cubic SrN2O6(100) on top of pyrite-type RuSe2(100) by ML-r2SCAN+rVV10 (remark: this method failed a lab check) -> work per unit area to separate the interface into two free surfaces 0.4 J m⁻²
Im-3m Na(110) on Fm-3m NbN(100) by ML-r2SCAN+rVV10 (remark: this method failed a lab check) -> work per unit area to separate the interface into two free surfaces 0.8 J m⁻²
hexagonal InN(11-20) on top of cubic TiN(100) by ML-r2SCAN+rVV10 (remark: this method failed a lab check) -> work per unit area to separate the interface into two free surfaces 1.8 J m⁻²
cubic ZnSe(100) on top of tetragonal SrHBr(001) by ML-r2SCAN+rVV10 (remark: this method failed a lab check) -> work per unit area to separate the interface into two free surfaces 0.4 J m⁻²